These calculated values have been blurred a little, so none is exact

Calculations on the Ta_Hf-Zr_Hf complex in HfO2 (Pca21) with approximate HSE06 yield a thermodynamic -1/-3 level above the valence band of 5.27 eV.